Output of a DFT surrogate for materials that may not exist (not calculations).

formula, symmetry, functional, WF [eV]
(100) Bi₂InMo₂ surface, "P4/mbm, No. 127", ML-DFT-r2SCAN, 4.2